Output of a DFT surrogate for materials that may not exist:

[ML-r²SCAN and r²SCAN+rVV10] MgGeF4 (space group C2): total (electronic + ionic) dielectric constant = 6.6
[ML-r²SCAN+rVV10] monolayer MoSe2/RuO2(110): W_ad (unrelaxed) = 0.42 J m⁻²